Estimates for ideal, clean interfaces

hexagonal Nb2AlC(0001) covered by hexagonal NbAu2(10-10) | surrogate r2SCAN+rVV10 | work of separation W_sep: 5.1 J/m²
NaCl-type HoN(100) covered by cubic YN(100) | surrogate r2SCAN+rVV10 | work of separation W_sep: 2.6 J/m²
D03 LaMg3(110) covered by cubic Ir(110) | surrogate r2SCAN+rVV10 | work of separation W_sep: 4.4 J/m²
Fm-3m Al(111) on P21/m TiS3(001) | surrogate r2SCAN+rVV10 (remark: this method failed a lab check: work of separation) | work of separation W_sep: 0.8 J/m²